Machine-learning estimates, not calculations

Q: What does estimated r²SCAN+rVV10 give for hexagonal ZrB2 (10-11) deposited on cubic LaRu2 (111)?
A: The work of separation is 3.17 J/m².

Q: What does estimated r²SCAN+rVV10 give for cubic BP (100) deposited on hexagonal BeO (11-20)?
A: The work of separation is 1.43 J/m².